Rough figures, taken from calculations and perturbed at random.

In the case of thallium(0001) on top of corundum-type indium oxide (0001), the electron barrier from approximate r2SCAN+rVV10 with HSE06 band edges is 0.34 eV.
According to approximate r2SCAN with HSE06 band edges, the electron barrier for V2H on GaN(000-1) (remark: this method failed its lab check) equals about 1.0 eV.
Within the approximate r2SCAN with HSE06 band edges approximation, the electron barrier for ZrPd3 on diamond(001) (remark: this method failed its lab check) takes the value about 4.2 eV.
This section concerns the Pt2Ge(10-11) (P-62m)/RbO(011) (Immm) contact (remark: this method failed a lab check: a barrier's change between two metals on one substrate), whose electron barrier in approximate r2SCAN+rVV10 with HSE06 band edges is 2.80 eV.
For a system consisting of WGe2 on Ge(001), the approximate r2SCAN with HSE06 band edges electron barrier is 0.13 eV.
Based on approximate r2SCAN with HSE06 band edges, the electron barrier for PdSn4 on top of β-Ga2O3(001) (remark: this method failed its lab check) is estimated at 0.76 eV.
Note on the iridium(100) (Fm-3m)/InGaP2(112) (P-4m2) [zincblende (110)] contact (remark: this method failed a lab check: a barrier's change between two metals on one substrate): electron barrier with approximate r2SCAN+rVV10 with HSE06 band edges is 0.7 eV.
Within approximate r2SCAN+rVV10 with HSE06 band edges, the electron barrier for the molybdenum dioxide (010) (P21/c)/boron suboxide (0001) (R-3m) contact (remark: this method failed a lab check: a barrier's change between two metals on one substrate) comes to about 0.0 eV.
Estimated electron barrier for amorphous Si0.9Mg0.1O1.9 on SiGe3 (remark: a learned potential made the glass; this method failed its lab check) (approximate r2SCAN with hybrid band edges): 4.0 eV.
Q: What is the approximate r2SCAN+rVV10 with HSE06 band edges electron barrier for the tantalum diboride (10-12) (P6/mmm)/lead selenide (100) (Fm-3m) contact (remark: this method failed a lab check: a barrier's change between two metals on one substrate)? A: -0.33 eV.
For the yttrium disilicide (103) (I41/amd)/ScAl3N4(010) (Cm) [wurtzite (11-20)] contact (remark: this method failed a lab check: a barrier's change between two metals on one substrate), the electron barrier at the approximate r2SCAN+rVV10 with HSE06 band edges level of theory is 1.58 eV.
Approximate r2SCAN with HSE06 band edges predicts the electron barrier for TaRu on top of silicon(100) (remark: this method failed its lab check) to be -0.02 eV.
When Hf3Si2 on top of AlGaSb2(001) (remark: this method failed a lab check: a barrier's change between two contacts on one III–V crystal; this method failed a lab check: a barrier's change between two nitrides or other such compounds on Si or Ge) is treated with approximate r2SCAN with HSE06 band edges, the electron barrier is about 0.3 eV.
What does approximate r2SCAN with HSE06 band edges give for the electron barrier of V3Sb on Si(110) (remark: this method failed its lab check)? 0.96 eV.
Q: What is the approximate r2SCAN with HSE06 band edges electron barrier for Ni on SiGe(001)? A: about 0.69 eV.
What does approximate r2SCAN with HSE06 band edges give for the electron barrier of VNi2 on top of SiGe(110) (remark: this method failed its lab check)? about 0.83 eV.
Going by approximate r2SCAN with HSE06 band edges, the electron barrier for rhodium dioxide on top of c-BN(110) (remark: this method failed its lab check) should be about 4.6 eV.
